formula & space group & system & functional & remark & result \\
\hline
PtSi3As2 & P1 & - & ML-r2SCAN & - & electron–LO-phonon coupling constant α$_{e}$ 0.052 \\
Cu$_{2}$ZnSiTe$_{2}$Se$_{2}$ & Fmm2 & - & ML-r2SCAN & - & average sound velocity 2.54 km s⁻¹ \\
Sr2CeTi7IO17 & Cc & - & ML-r2SCAN + SOC & - & hole-band spin splitting 2.12 meV \\
SrNi4Ga2 & Cmmm & - & ML-r2SCAN & - & unscreened free-carrier plasma energy ħω_p 4.01 eV \\
Ca$_{3}$Sc$_{4}$Cu$_{3}$C$_{6}$O$_{24}$ & P2$_{1}$/c & - & ML-r2SCAN & - & m$_{dh}$* 7.1 m0 \\
La3Ga5O12 & Ia-3d & - & ML-r2SCAN & - & electron DOS effective mass 0.36 m0 \\
KNaBa7Bi12O24Te & R3m & - & ML-r2SCAN & - & elastic modulus 50 GPa \\
BaNi$_{5}$Sb$_{3}$ & Cmcm & - & ML-r2SCAN & - & imaginary part of the interband dielectric function at 3 eV 7.55 \\
CaSmMgO$_{3}$Cl & P4/nmm & - & ML-r2SCAN & - & ZPE 53.8 meV atom⁻¹ \\
Sc$_{3}$Ga$_{5}$O$_{12}$ & Ia$\bar{3}$d & H in an interstitial position, at the chemical potential limit most favorable to the defect & ML-r2SCAN with HSE06 band edges & further charges may be stable & formation energy (charge +1, Fermi level at VBM) -1.95 eV \\
Li2Rh2US6 & C2/m & Sb on U's site & ML-r2SCAN+rVV10 with HSE06 band edges & further charges may be stable & (0/-1) thermodynamic transition level below the conduction band edge 0.63 eV \\
Sc$_{6}$Ni$_{6}$P$_{16}$S & Pmn2$_{1}$ & - & ML-r2SCAN & - & DOS(E$_{F}$) 0.216 per eV per atom \\
Ni$_{12}$AgGe$_{3}$ & C2 & - & ML-r2SCAN & - & spin polarization ratio at the Fermi level -53 % \\
Sc8Ni3Mn & P4/mmm & - & ML-r2SCAN & - & single-crystal elastic constant C66 36.6 GPa \\
PdAuTe2 & C2/m & - & ML-r2SCAN+rVV10 & - & imaginary part of the interband dielectric function at 1 eV 40.0 \\
BaSr$_{2}$Mg$_{2}$ZnF$_{12}$ & C2/c & - & ML-r2SCAN & - & largest frequency gap in the phonon band structure 11 1/cm \\